Surrogate-model predictions

ML-predicted HSE06 run on alpha-Al2O3, Va_{Al}–Co_{i} center (remark: shallow levels aren't counted) finished: transition level ε(+/2+) measured down from the CBM = 7.09 eV
surrogate HSE06 run on rutile SnO2 (space group P42/mnm), Ca on Sn's site next to N on O's site (remark: shallow levels aren't counted) finished: transition level ε(3+/4+) measured down from the CBM = 2.24 eV
estimated HSE06 run on monoclinic ZnGaInO4 (space group P2/m), N_{O}–Y_{In} center, ordered alloy (remark: shallow levels aren't counted) finished: transition level ε(0/4+) measured down from the CBM = 1.96 eV
ML-estimated HSE06 run on GaN, Zr_{Ga}–Be_{i} center (remark: shallow levels aren't counted) finished: transition level ε(+/3+) measured down from the CBM = 0.39 eV
ML-HSE06 run on Si, S_{Si}–Cr_{i} center (remark: shallow levels aren't counted) finished: transition level ε(+/2+) measured down from the CBM = 1.04 eV
ML-estimated HSE06 run on bixbyite In2O3 (space group Ia-3), Br_{O}–N_{O} center (remark: shallow levels aren't counted) finished: transition level ε(+/2+) measured down from the CBM = 1.19 eV
estimated HSE06 run on monoclinic ZrO2 (space group P21/c), F on O's site next to interstitial Cu (remark: shallow levels aren't counted) finished: transition level ε(2-/-) measured down from the CBM = 0.04 eV
estimated HSE06 run on rutile TiO2 (space group P42/mnm), In_{Ti}–S_{O} center (remark: shallow levels aren't counted) finished: transition level ε(-/+) measured down from the CBM = 1.82 eV
ML-HSE06 run on monoclinic ZrHfO4 (space group Pc), Ti_{Zr}–Fe_{i} center, ordered alloy (remark: shallow levels aren't counted) finished: transition level ε(4-/2-) measured down from the CBM = 0.04 eV
ML-predicted HSE06 run on β-Ga2O3 (space group C2/m), Hf on Ga's site next to interstitial vanadium (V, which isn't a vacancy) (remark: shallow levels aren't counted) finished: transition level ε(2+/3+) measured down from the CBM = 1.44 eV
ML-HSE06 run on MgO, In_{Mg}–Te_{O} center (remark: shallow levels aren't counted) finished: transition level ε(3+/5+) measured down from the CBM = 6.51 eV
ML-estimated HSE06 run on ZnTe (space group F-43m), P on Te's site next to interstitial O (remark: shallow levels aren't counted) finished: transition level ε(-/0) measured down from the CBM = 1.79 eV